YLaSrO$_4$ in No. 74 | ML-r²SCAN | electron effective mass m* 0.60 m_e
SrCrO4 in I41/amd | ML-r²SCAN | electron effective mass m* 1.66 m_e